Within ML-HSE06, GaGe2As (space group #160) is found to have a predicted band-gap energy of 0.76 eV.
The point defect Sr(Ag) in silver gallium sulfide (space group #122) was studied in ML-HSE06 (remark: further charges may be stable), where its ε(+1/0) − E_v equals 2.26 eV.
La2MnMoO6 (space group #227) was studied in ML-r2SCAN+U, where its m_e* equals 2.8 m_e.
Within ML-PBEsol, a (01-12)-oriented Au2Pt2Si surface (space group #164) is found to have a work function of 5.29 eV.